Machine-learning estimates, not calculations

Within ML-estimated r2SCAN+rVV10, the anti-K2NiF4-type Ca4Bi2O (001)/cubic PbS (100) interface is found to have a W_sep of 0.6 J/m².

the face-centered cubic Au (110)/orthorhombic YGe (111) interface was studied in ML-estimated r2SCAN+rVV10, where its W_sep equals 2.4 J/m².